Calculated results with some random noise added

Compound, System, Theory, Remark, Result
"Hf0.5Zr0.5O2 in hafnia's polar orthorhombic form, with Hf and Zr in alternate (001) planes", nitrogen atom occupying an oxygen site beside substitutional gallium on the hafnium sublattice, approximate HSE06, -, binding energy associated with Ga_Hf(-1) + N_O(+3) → Ga_Hf–N_O(+2) 1.93 eV
monoclinic HfO2, Ca at a site normally held by Hf and the Si_Hf substitutional defect on neighbouring sites, approximate HSE06, some electrons of Ca_Hf–Si_Hf(-4) may be the host's own; Ca_Hf–Si_Hf(-4) may not be converged; some electrons of Si_Hf(-2) may be the host's own, defect-pair binding energy for Ca_Hf(-2) + Si_Hf(-2) → Ca_Hf–Si_Hf(-4) -0.6 eV
c-Si, one Zn atom in place of a host Si atom adjacent to Zn occupying one Si site, approximate HSE06, -, binding energy associated with Zn_Si(-1) + Zn_Si(0) → Zn_Si–Zn_Si(-1) 1.69 eV
3C-SiC, C atom occupying a Si site next to a vacancy on the Si site, approximate HSE06, C_Si–v_Si(+1) can rearrange into a lower defect; C_Si–v_Si can rearrange into a lower defect; v_Si(+1) can rearrange into a lower defect; v_Si can rearrange into a lower defect, binding energy (positive if they attract) (C_Si(0) + v_Si(+1) → C_Si–v_Si(+1)) 1.3 eV